## WBe3 (P-3m1), (0001) surface
an ML model of the study of adsorption in HSE06 (starting from r2SCAN's structures) results
energy of hydrogen adsorption with the Heyd–Scuseria–Ernzerhof (HSE06) functional: -0.73 eV